Calculated results with some random noise added

approximate HSE06 run on SnO2, interstitial C atoms with charge +4, rutile finished: migration barrier (along [0 0 1]) = 1.28 eV